compound; space group; case; functional; remark; result
FeCu3Ag4O6F2; P1; -; ML-r2SCAN+U; -; B_0 118 GPa
MnCeCsO3; Cmcm; -; ML-r2SCAN+U; -; CBM effective mass 0.7 mₑ
CoBiSe2; R-3m; (0001) face; ML-r2SCAN meta-GGA; -; workfunction 4.4 eV
In0.375Al0.0625Ga0.5625P–Ga0.6875In0.3125As heterointerface, pseudomorphic on InP(001); -; -; ML-HSE06 with spin–orbit coupling; this method failed a lab check; VBO (In0.375Al0.0625Ga0.5625P relative to In0.3125Ga0.6875As) -0.3 eV
SrSn0.5Zr0.5O3–BaTiO3 heterointerface, pseudomorphic on KTa0.25Nb0.75O3(001); -; -; an ML model of a dielectric-dependent hybrid with spin–orbit coupling; this method failed a lab check; CBO (BaTiO3 relative to SrZr0.5Sn0.5O3) -2.7 eV
In2Cs3As3; Cmme; -; ML-r2SCAN meta-GGA; -; enthalpy of formation -0.6 eV per atom
Ti5Sb; P-3c1; (01-12) face; ML-RPBE; -; E_ad of H using RPBE -1.1 eV
AgMg2B3; Cmcm; (190) face; ML-r2SCAN meta-GGA; -; workfunction 4.0 eV
Ag2Pd2Ra; P2_1/m; (012) face; ML-r2SCAN+rVV10; -; workfunction 3.4 eV
In4AlLiC4; P3m1; -; ML-r2SCAN meta-GGA; -; lattice contribution to the thermal conductivity at room temperature (directional average, single isotope per element, r2SCAN + BTE) 14 W m⁻¹ K⁻¹
HfCoLa2Se6; P2_1/c; -; ML-r2SCAN+U; -; enthalpy of formation -1.7 eV per atom
CrBi2SbS6; Pmn2_1; -; ML-r2SCAN and r2SCAN+rVV10; -; high-frequency relative permittivity 11
C3H2Cl3N3; P21/c; -; ML-HSE06 hybrid DFT; -; predicted bandgap 4.7 eV
Ag2Co5C2; Pbam; -; ML-r2SCAN meta-GGA; -; predicted bandgap 0.0 eV
Al3Li4Ge3O12Cl; P-43n; -; ML-r2SCAN meta-GGA; without LO-TO splitting; highest-frequency Γ mode without LO–TO splitting 911 cm-1
LaOF; P4/nmm; substitutional Nb impurity at the La site; ML-r2SCAN with HSE06 band edges; further charges may be stable; (0/−) level relative to the valence band maximum 4.9 eV
CaI2; P-3m1; (01-12) face; ML-r2SCAN+rVV10; -; surface formation energy 0.2 J/m^2
Bi2SmO4I; P4/mmm; -; ML-r2SCAN meta-GGA; -; CBM effective mass 0.24 mₑ
LaNa2IO6; Fm-3m; -; ML-HSE06 hybrid DFT; -; predicted bandgap 4.5 eV
orthorhombic Ni2Ge(001)/orthorhombic CaZrO3(010) interface; -; -; ML-r2SCAN+rVV10; this method failed a lab check; work of separation per unit area 1.6 J/m^2
SmMn2Ge2; I4/mmm; (110) surface; ML-r2SCAN meta-GGA; -; workfunction 3.7 eV
amorphous Zr–Sb–P–Se (10 at.% Zr, 32 at.% Sb, 29 at.% P and 29 at.% Se); -; -; ML-r2SCAN+rVV10; a learned potential made the glass; volumetric mass density 4.9 g/cc
Ca(111) on N-ended TaN(10−12) (tungsten carbide structure); -; -; ML-r2SCAN+rVV10; this method failed a lab check; interface separation energy 2.4 J/m^2
ThNa2Te3; C2/m; -; ML-r2SCAN+rVV10; -; predicted bandgap 2.0 eV
AlMgYS4; Imma; -; ML-r2SCAN meta-GGA; -; CBM effective mass 0.3 mₑ
Zr2CSb; R-3m; -; ML-r2SCAN meta-GGA; -; intrinsic resistivity at 300 K 27 μΩ cm
carbon in palladium at 800 K; -; -; ML-r2SCAN meta-GGA; -; Gibbs free energy of grain boundary segregation -0.2 eV
crystalline Ta3Zr gate on a-HfO2; -; -; ML-r2SCAN meta-GGA; "a learned potential made the glass; this method failed a lab check"; effective workfunction Φ_eff 3.7 eV
ErAgAu; P-62m; -; ML-r2SCAN meta-GGA; 4f levels left out; predicted bandgap 0.0 eV
GaHoO3; Pnma; -; ML-r2SCAN+U; -; CBM effective mass 0.4 mₑ
Ni4Sc4In4BaCs2; P-6m2; -; ML-r2SCAN+rVV10; -; enthalpy of formation -0.3 eV per atom
amorphous zinc indium tin oxide (Zn0.39In0.36Sn0.25O1.43); -; -; ML-r2SCAN+rVV10; a learned potential made the glass; Young's modulus E 109 GPa